The (100) surface of PrSc4RuO12 (P-4) was studied in ML-r²SCAN+rVV10 (remark: 4f levels left out), where its ionization potential (IP) equals 6.0 eV.
Within an ML model of a dielectric-dependent hybrid + SOC, La0.5Y0.5Al0.75Sc0.25O3/BiGa0.25Sc0.75O3 on LaAlO3(001) (remark: this method failed a lab check) is found to have a valence band offset ΔEv (positive if lower in the second layer) of -1.4 eV.
A neutral Zn vacancy defect (v_Zn) in K₂ZnPo₂ (Ibam) (under zinc-rich conditions) was studied in ML-r2SCAN, where its defect formation energy equals 2.1 eV.
Within ML-r²SCAN+rVV10, a-Ba₂₀Si₇₀Se₁₀ (at.%) (remark: a learned potential made the glass) is found to have an elastic modulus of 50 GPa.